Surrogate-model predictions

Calculations on tantalum dioxide (110) covered by copper(100) with ML-predicted r²SCAN+rVV10 yield a work of separation of 1.55 J m⁻².
With ML-predicted r²SCAN+rVV10, we obtain for chromium(100) covered by tantalum carbide (100) a work of separation of 2.52 J m⁻².
With ML-predicted r²SCAN+rVV10, we obtain for Fd-3m C(110) on Fm-3m MnS(100) a work of separation of 1.54 J m⁻².
Calculations on tantalum phosphide (001) covered by ScPt(110) with ML-predicted r²SCAN+rVV10 yield a work of separation of 3.65 J m⁻².
Calculations on trichromium silicide (110) covered by iridium(100) with ML-predicted r²SCAN+rVV10 yield a work of separation of 6.26 J m⁻².
Calculations on rhombohedral indium monoselenide (0001) covered by platinum tetrafluoride (010) with ML-predicted r²SCAN+rVV10 yield a work of separation of 0.43 J m⁻².
Calculations on Nb4N5(100) covered by zinc(10-10) with ML-predicted r²SCAN+rVV10 yield a work of separation of 1.57 J m⁻².
Calculations on Zr3AlN(001) covered by HoMg(110) with ML-predicted r²SCAN+rVV10 yield a work of separation of 2.43 J m⁻².
Calculations on P-4m2 Ga2AsP(100) [zincblende (110)] on Fdd2 Au2O3(110) with ML-predicted r²SCAN+rVV10 yield a work of separation of 3.38 J m⁻².
Calculations on SrPd2(100) covered by nickel(II) sulfide (11-20) with ML-predicted r²SCAN+rVV10 yield a work of separation of 2.37 J m⁻².
With ML-predicted r²SCAN+rVV10, we obtain for titanium dioxide (110) (P42/mnm) covered by thulium(10-11) (remark: this method failed a lab check: work of separation) a work of separation of 3.61 J m⁻².
With ML-predicted r²SCAN+rVV10, we obtain for P-31c Ti3O(10-10) on I41/amd Sn(101) a work of separation of 2.75 J m⁻².
Calculations on gallium antimonide (110) covered by copper aluminum ditelluride (110) with ML-predicted r²SCAN+rVV10 yield a work of separation of 1.13 J m⁻².
Calculations on SrMg2N2(0001) covered by rubidium chloride (110) with ML-predicted r²SCAN+rVV10 yield a work of separation of 0.27 J m⁻².
With ML-predicted r²SCAN+rVV10, we obtain for Fd-3m NdPt2(100) on Pm-3m ZrRu(110) a work of separation of 3.5 J m⁻².
Calculations on indium antimonide (100) covered by praseodymium oxybromide (001) with ML-predicted r²SCAN+rVV10 yield a work of separation of 0.21 J m⁻².